ZrReGe (space group P6̄2m) by ML-GGA-PBEsol -> net moment 0.00 μB per atom
Si₃As₂Se₃ (space group Cmc2₁) by ML-r²SCAN+rVV10 -> Young's modulus 42 GPa